Estimated by a model fitted to DFT

compound, theory, remark, work of separation [J/m²]
P6322 Ni3N(0001) on P63/mcm Zr5Si3(0001), ML-estimated r²SCAN+rVV10, -, 4.37
Os(0001)/4H-type SiC(10−10) stack, ML-estimated r²SCAN+rVV10, this method failed its lab check, 3.39
Pnnm PtGe2(110) on P42/ncm AuI(001), ML-estimated r²SCAN+rVV10, this method failed a lab check: work of separation, 0.27
hexagonal Mg(0001) on CsCl-type TiRe(111), ML-estimated r²SCAN+rVV10, -, 2.76
P6/mmm YCo5(0001) on Imm2 Cu2GeTe3(101), ML-estimated r²SCAN+rVV10, -, 2.45
Cu(001)/MoB(110) stack, ML-estimated r²SCAN+rVV10, "this method has passed no lab check, and failed one on pairs that react", 3.33
monoclinic TaSb2(001) on rhombohedral B6As(10-11), ML-estimated r²SCAN+rVV10, this method failed a lab check: work of separation, 3.18
monoclinic Te2O5(10-1) on orthorhombic PtF4(100), ML-estimated r²SCAN+rVV10, -, 1.42
Ir(111)/GaPO4(01−12) stack, ML-estimated r²SCAN+rVV10, this method failed a lab check: a work of adhesion's change between two substrates, 1.03
P63/mmc Hf2S(0001) on P63/mmc Nb2AlC(0001), ML-estimated r²SCAN+rVV10, -, 4.25
Cmmm BiTi8O7(010) on Cmcm YGe3(010), ML-estimated r²SCAN+rVV10, -, 2.1
face-centered cubic Au(100) on cubic TaC(100), ML-estimated r²SCAN+rVV10, -, 1.9
B2 PrCd(110) on L12 ScRh3(111), ML-estimated r²SCAN+rVV10, -, 3.22
rhombohedral B13C2(01-12) on MAX-phase V2GaC(0001), ML-estimated r²SCAN+rVV10, -, 6.39
Sc(0001)/CaCO3(10−14) stack, ML-estimated r²SCAN+rVV10, this method failed a lab check: a work of adhesion's change between two substrates, 1.1
P63/mmc Nb2AlC(0001) on Pnma NiSi(001), ML-estimated r²SCAN+rVV10, -, 4.31
Ag(001)/B-terminated VB2(0001) stack, ML-estimated r²SCAN+rVV10, "this method has passed no lab check, and failed one on pairs that react", 2.41
Pm-3m Ni3Ge(111) on P42/mbc SeO2(100), ML-estimated r²SCAN+rVV10, this method failed a lab check: work of separation, 0.67
body-centered cubic Nb(111) on trigonal Ta2C(0001), ML-estimated r²SCAN+rVV10, -, 4.35
rhombohedral PdCoO2(0001) on orthorhombic SrSn(010), ML-estimated r²SCAN+rVV10, -, 3.11
Pm-3m FeNi3(100) on P4/mmm MnPt(110), ML-estimated r²SCAN+rVV10, -, 4.3
C2/m Ti8Se3(20-1) on Fm-3m Co2MnSi(110), ML-estimated r²SCAN+rVV10, -, 3.83
P6/mmm TiB2(0001) on Pm-3m YAg(111), ML-estimated r²SCAN+rVV10, -, 3.88
hexagonal Mg(0001) on β-DyH2(111), ML-estimated r²SCAN+rVV10, -, 1.05
cubic Ir(111) on tetragonal FePt(100), ML-estimated r²SCAN+rVV10, -, 4.87
Im-3m W(110) on R-3m Sb(0001), ML-estimated r²SCAN+rVV10, -, 1.91
Pmc21 AlInN2(010) [wurtzite (10-10)] on P-3m1 SnS2(0001), ML-estimated r²SCAN+rVV10, -, 0.53
C2 Ni5Ge3(100) on F-43m ThNiSn(100), ML-estimated r²SCAN+rVV10, this method failed a lab check: work of separation, 2.97
hexagonal AlN(11-20) on monoclinic ZrS3(001), ML-estimated r²SCAN+rVV10, -, 0.38
hexagonal LaCu2(10-11) on orthorhombic LaAsTe(001), ML-estimated r²SCAN+rVV10, this method failed a lab check: work of separation, 1.41
hexagonal Zr(10-11) on orthorhombic WP2(111), ML-estimated r²SCAN+rVV10, -, 4.29
Pm-3m LaPb3(100) on P21/c LaVO4(001), ML-estimated r²SCAN+rVV10, this method failed a lab check: work of separation, 1.21